Rough figures, taken from calculations and perturbed at random

According to approximate DFT-r2SCAN, diffusion of interstitial helium in tetragonal tin dioxide in P42/mnm, tetragonal (rutile, net charge 0) has a migration energy barrier along the [0 0 1] direction of 0.28 eV.